Values estimated by a neural network for known or invented materials (not calculations)

We ran ML-r2SCAN with HSE06 band edges on a Sc vacancy (V$_\text{Sc}$) in ScGa$_{3}$N$_{4}$ in Cm, #8 (remark: further charges may be stable) and found that its acceptor ionization energy (0/-) is 1.90 eV.
We ran ML-r2SCAN with HSE06 band edges on Nd on the Cd site (Nd$_\text{Cd}$) in cadmium cyanamide (CdCN$_{2}$) in R$\bar{3}$m, #166 (remark: further charges may be stable; 4f levels left out) and found that its ε(+/0) − E$_{v}$ is 3.00 eV.